Machine-learning estimates, not calculations

Q: What does estimated r2SCAN+rVV10 give for Mo3Si(111) (Pm-3n) with a MgB2(10-10) (P6/mmm) overlayer?
A: The work of separation is 6.01 J/m².

Q: What does estimated r2SCAN+rVV10 give for Nd(0001) (P63/mmc) with a La2BiO2(103) (I4/mmm) overlayer?
A: The work of separation is 1.58 J/m².

Q: What does estimated r2SCAN+rVV10 give for GaF3(01-12) (R-3c) with a BiVO4(010) (Pbcn) overlayer?
A: The work of separation is 1.06 J/m².

Q: What does estimated r2SCAN+rVV10 give for Bi(01-12) (R-3m) with a TiAl3(112) (I4/mmm) overlayer?
A: The work of separation is 1.5 J/m².

Q: What does estimated r2SCAN+rVV10 give for GeTe(100) (Fm-3m) with a MoP(10-10) (P-6m2) overlayer (remark: this method failed a lab check: work of separation)?
A: The work of separation is 1.09 J/m².

Task: estimate the estimated r2SCAN+rVV10 result for NbP(001) (I41md) with a TaN(10-10) (P-6m2) overlayer.
Answer: work of separation 3.73 J/m²

Q: What does estimated r2SCAN+rVV10 give for CaSnO3(001) (Pnma) with a NaTmS2(10-14) (R-3m) overlayer?
A: The work of separation is 0.94 J/m².

Task: estimate the estimated r2SCAN+rVV10 result for the Pb(001)/4H-structured SiC(10−10) interface (remark: this method failed its lab check).
Answer: work of separation 1.71 J/m²